Estimates, from a fitted model

Likewise, Nb4N4.232S0.368O0.48 possesses an ML-estimated work function of 3.7 eV.